Task: estimate the ML-r²SCAN+rVV10 result for Na2SnGeCl6 (I-42m).
Answer: in-plane (ab) electron effective mass 1.17 m_0

Task: estimate the ML-DFT (r2SCAN) result for Ca4P2S (I-42d).
Answer: largest piezoelectric shear constant d 15.1 pC/N

Task: estimate the ML-r²SCAN+U result for ZnMnO(MgO4) (C2/c).
Answer: maximum phonon frequency 910 cm^-1

Q: What does ML-hybrid DFT (HSE06) give for PbYInBr6 (P-31c)?
A: The predicted lowest direct energy gap with spin–orbit effects is 3.17 eV.